Neural-network predictions for materials that may not exist (not calculations):

Within ML-r2SCAN+rVV10, Si–Mg–Nb–O glass (20.7 at.% Si, 12.5 at.% Mg, 3.7 at.% Nb and 63.1 at.% O) (remark: a learned potential made the glass) is found to have a Young's modulus of 83 GPa.
Within ML-r2SCAN+rVV10, Ba–Hf–La–Ti–O glass (21.7 at.% Ba, 9.6 at.% Hf, 6.7 at.% La, 3.8 at.% Ti and 58.3 at.% O) (remark: a learned potential made the glass) is found to have a Young's modulus of 58 GPa.
Within ML-r2SCAN+rVV10, GeSbTe glass (atomic ratio Ge:Sb:Te = 3:67:30) (remark: a learned potential made the glass) is found to have a Young's modulus of 26.9 GPa.
Si–Mg–K–O glass (21.9 at.% Si, 13 at.% Mg, 5.7 at.% K and 59.5 at.% O) was studied in ML-r2SCAN+rVV10 (remark: a learned potential made the glass), where its Young's modulus equals 66 GPa.
Zn–Ge–Mg–O glass (23.9 at.% Zn, 14.5 at.% Ge, 4.3 at.% Mg and 57.3 at.% O) was studied in ML-r2SCAN+rVV10 (remark: a learned potential made the glass), where its Young's modulus equals 86 GPa.
In–Zn–Sn–O glass (15.4 at.% In, 13.8 at.% Zn, 11.3 at.% Sn and 59.5 at.% O) was studied in ML-r2SCAN+rVV10 (remark: a learned potential made the glass), where its Young's modulus equals 110 GPa.
NbAsSbTe glass (atomic ratio Nb:As:Sb:Te = 58:20:8:14) was studied in ML-r2SCAN+rVV10 (remark: a learned potential made the glass), where its Young's modulus equals 95 GPa.
Within ML-r2SCAN+rVV10, Hf–Si–Ta–O glass (19.4 at.% Hf, 11.2 at.% Si, 2.3 at.% Ta and 67.1 at.% O) (remark: a learned potential made the glass) is found to have a Young's modulus of 106 GPa.
Within ML-r2SCAN+rVV10, Al–Hf–B–Zn–O glass (16.8 at.% Al, 12.6 at.% Hf, 5.3 at.% B, 3.4 at.% Zn and 61.8 at.% O) (remark: a learned potential made the glass) is found to have a Young's modulus of 134 GPa.
SrH glass (atomic ratio Sr:H = 62:38, mass density 2.072 g cm⁻³) was studied in ML-r2SCAN+rVV10 (remark: a learned potential made the glass), where its Young's modulus equals 29.0 GPa.
Within ML-r2SCAN+rVV10, Mg–Hf–O glass (21 at.% Mg, 19.4 at.% Hf and 59.7 at.% O) (remark: a learned potential made the glass) is found to have a Young's modulus of 140 GPa.
Ga–Zr–O–N glass (23.8 at.% Ga, 16.5 at.% Zr, 41.8 at.% O and 17.9 at.% N) was studied in ML-r2SCAN+rVV10 (remark: a learned potential made the glass), where its Young's modulus equals 129 GPa.
Sn–In–W–O glass (24 at.% Sn, 7.4 at.% In, 2.4 at.% W and 66.2 at.% O) was studied in ML-r2SCAN+rVV10 (remark: a learned potential made the glass), where its Young's modulus equals 118 GPa.
Within ML-r2SCAN+rVV10, GeSbS glass (atomic ratio Ge:Sb:S = 52:11:37) (remark: a learned potential made the glass) is found to have a Young's modulus of 44.1 GPa.
glassy MoFeP (atomic ratio Mo:Fe:P = 66:25:9) was studied in ML-DFT (r2SCAN) (remark: a learned potential made the glass; the modulus is about 15% above a fully relaxed glass's), where its Young's modulus equals 168 GPa.
Within ML-r2SCAN+rVV10, amorphous Si67N33 oxynitride with 50% N (remark: a learned potential made the glass) is found to have a Young's modulus of 174 GPa.
amorphous Zn49Sn28Al13Mo10 oxide was studied in ML-r2SCAN+rVV10 (remark: a learned potential made the glass), where its Young's modulus equals 106 GPa.
Within ML-DFT (r2SCAN), glassy FeTaWP (atomic ratio Fe:Ta:W:P = 62:17:7:14) (remark: a learned potential made the glass; the modulus is about 15% above a fully relaxed glass's) is found to have a Young's modulus of 160 GPa.
W–Y–Sc–O glass (15.1 at.% W, 13.3 at.% Y, 2.5 at.% Sc and 69.1 at.% O) was studied in ML-r2SCAN+rVV10 (remark: a learned potential made the glass), where its Young's modulus equals 66 GPa.
Ti–Si–O glass (28.7 at.% Ti, 4.7 at.% Si and 66.7 at.% O) was studied in ML-r2SCAN+rVV10 (remark: a learned potential made the glass), where its Young's modulus equals 111 GPa.
Within ML-r2SCAN+rVV10, Sn–In–Al–O glass (13.1 at.% Sn, 12.7 at.% In, 11.6 at.% Al and 62.6 at.% O) (remark: a learned potential made the glass) is found to have a Young's modulus of 127 GPa.
Within ML-r2SCAN+rVV10, Ta–Y–O glass (26.9 at.% Ta, 2.3 at.% Y and 70.8 at.% O) (remark: a learned potential made the glass) is found to have a Young's modulus of 92 GPa.
Ti–Ge–Y–Lu–O glass (13 at.% Ti, 11.6 at.% Ge, 7 at.% Y, 3.5 at.% Lu and 64.9 at.% O) was studied in ML-r2SCAN+rVV10 (remark: a learned potential made the glass), where its Young's modulus equals 100 GPa.
Within ML-DFT (r2SCAN), glassy FeTiTaB (atomic ratio Fe:Ti:Ta:B = 62:18:5:15) (remark: a learned potential made the glass; the modulus is about 15% above a fully relaxed glass's) is found to have a Young's modulus of 149 GPa.